{"compound": "TiSc₂CaO₆", "space_group": "R3", "system": "nitrogen incorporated on the oxygen sublattice, under the most favorable growth conditions for the defect", "method": "ML-r2SCAN with HSE06 band edges", "remark": "further charges may be stable", "E_form at the VBM (q = 0) [eV]": 2.39}
{"compound": "Sn₃Mn₁₆GeSe₈", "space_group": "P3̄1m", "system": "arsenic incorporated on the selenium sublattice, under the most favorable growth conditions for the defect", "method": "ML-r2SCAN with HSE06 band edges", "remark": "further charges may be stable", "E_form at the VBM (q = 0) [eV]": 0.86}
{"compound": "ordered AlSb₀.₅P₀.₅", "space_group": "I4̄2d", "system": "antimony antisite on the aluminum site, under the most favorable growth conditions for the defect", "method": "ML-r2SCAN+rVV10 with HSE06 band edges", "remark": "further charges may be stable", "E_form at the VBM (q = 0) [eV]": 1.94}
{"compound": "As₂S₃", "space_group": "P1̄", "system": "selenium incorporated on the arsenic sublattice, under the most favorable growth conditions for the defect", "method": "ML-r2SCAN+rVV10 with HSE06 band edges", "remark": "further charges may be stable", "E_form at the VBM (q = 0) [eV]": 1.25}
{"compound": "MgCdGe2As4", "space_group": "I-4", "system": "Li on Mg's site, in the growth that favours it most", "method": "ML-r2SCAN+rVV10 with HSE06 band edges", "remark": "further charges may be stable", "E_form at the VBM (q = 0) [eV]": 0.96}
{"compound": "AgBiS2", "space_group": "R-3m", "system": "Sr on Ag's site, in the growth that favours it most", "method": "ML-r2SCAN with HSE06 band edges", "remark": "further charges may be stable", "E_form at the VBM (q = 0) [eV]": 1.00}
{"compound": "SnZr₃O₈", "space_group": "I4̄2m", "system": "bromine incorporated on the oxygen sublattice, under the most favorable growth conditions for the defect", "method": "ML-r2SCAN with HSE06 band edges", "remark": "further charges may be stable", "E_form at the VBM (q = 0) [eV]": 4.48}
{"compound": "AgLaO₂", "space_group": "P4̄2₁m", "system": "fluorine incorporated on the oxygen sublattice, under the most favorable growth conditions for the defect", "method": "ML-r2SCAN+rVV10 with HSE06 band edges", "remark": "further charges may be stable", "E_form at the VBM (q = 0) [eV]": 2.15}
{"compound": "TiIn₂O₅", "space_group": "Pnma", "system": "fluorine incorporated on the oxygen sublattice, under the most favorable growth conditions for the defect", "method": "ML-r2SCAN with HSE06 band edges", "remark": "further charges may be stable", "E_form at the VBM (q = 0) [eV]": 0.48}
{"compound": "Bi4Ti3O12", "space_group": "Pc", "system": "Cl on O's site, in the growth that favours it most", "method": "ML-r2SCAN with HSE06 band edges", "remark": "further charges may be stable", "E_form at the VBM (q = 0) [eV]": 2.75}
{"compound": "MgSiN2", "space_group": "Pna21", "system": "N vacancy, in the growth that favours it most", "method": "ML-r2SCAN with HSE06 band edges", "remark": "further charges may be stable", "E_form at the VBM (q = 0) [eV]": 3.20}
{"compound": "AcCl₃", "space_group": "P6₃/m", "system": "magnesium incorporated on the actinium sublattice, under the most favorable growth conditions for the defect", "method": "ML-r2SCAN+rVV10 with HSE06 band edges", "remark": "further charges may be stable", "E_form at the VBM (q = 0) [eV]": 2.43}
{"compound": "Sn₄Cd₃ZnAs₂P₆", "space_group": "C2", "system": "indium incorporated on the tin sublattice, under the most favorable growth conditions for the defect", "method": "ML-r2SCAN with HSE06 band edges", "remark": "further charges may be stable", "E_form at the VBM (q = 0) [eV]": 0.81}
{"compound": "CaBi2Lu4O10", "space_group": "P21/c", "system": "Zr on Lu's site, in the growth that favours it most", "method": "ML-r2SCAN with HSE06 band edges", "remark": "further charges may be stable", "E_form at the VBM (q = 0) [eV]": 1.45}
{"compound": "Ag₂GeSiSe₄", "space_group": "Cc", "system": "selenium antisite on the silver site, under the most favorable growth conditions for the defect", "method": "ML-r2SCAN+rVV10 with HSE06 band edges", "remark": "further charges may be stable", "E_form at the VBM (q = 0) [eV]": 1.34}
{"compound": "CaSr₇Sb₃F₇", "space_group": "P6̄", "system": "chlorine incorporated on the fluorine sublattice, under the most favorable growth conditions for the defect", "method": "ML-r2SCAN with HSE06 band edges", "remark": "further charges may be stable", "E_form at the VBM (q = 0) [eV]": 1.02}
{"compound": "KS₂O₃", "space_group": "Cc", "system": "bromine incorporated on the oxygen sublattice, under the most favorable growth conditions for the defect", "method": "ML-r2SCAN with HSE06 band edges", "remark": "further charges may be stable", "E_form at the VBM (q = 0) [eV]": 1.80}
{"compound": "YInO3", "space_group": "Pnma", "system": "Sm on Y's site, in the growth that favours it most", "method": "ML-r2SCAN with HSE06 band edges", "remark": "further charges may be stable", "E_form at the VBM (q = 0) [eV]": 0.31}
{"compound": "Ag₂Lu₂O₂TeSe", "space_group": "P4mm", "system": "selenium vacancy, under the most favorable growth conditions for the defect", "method": "ML-r2SCAN with HSE06 band edges", "remark": "further charges may be stable", "E_form at the VBM (q = 0) [eV]": 1.67}
{"compound": "ZnBeMg₂Se₄", "space_group": "I4̄2m", "system": "aluminum incorporated on the zinc sublattice, under the most favorable growth conditions for the defect", "method": "ML-r2SCAN+rVV10 with HSE06 band edges", "remark": "further charges may be stable", "E_form at the VBM (q = 0) [eV]": 1.29}
{"compound": "SnMg₂SiP₄", "space_group": "I4̄", "system": "carbon incorporated on the tin sublattice, under the most favorable growth conditions for the defect", "method": "ML-r2SCAN with HSE06 band edges", "remark": "further charges may be stable", "E_form at the VBM (q = 0) [eV]": 2.70}
{"compound": "Ga₂TeSe₂", "space_group": "I4₁md", "system": "bromine incorporated on the tellurium sublattice, under the most favorable growth conditions for the defect", "method": "ML-r2SCAN+rVV10 with HSE06 band edges", "remark": "further charges may be stable", "E_form at the VBM (q = 0) [eV]": 1.62}
{"compound": "ordered SnSe₀.₅S₀.₅", "space_group": "Pmc2₁", "system": "selenium vacancy, under the most favorable growth conditions for the defect", "method": "ML-r2SCAN+rVV10 with HSE06 band edges", "remark": "further charges may be stable", "E_form at the VBM (q = 0) [eV]": 1.36}
{"compound": "GaAl2N3", "space_group": "Cc", "system": "Si on Ga's site, in the growth that favours it most", "method": "ML-r2SCAN with HSE06 band edges", "remark": "further charges may be stable", "E_form at the VBM (q = 0) [eV]": 1.78}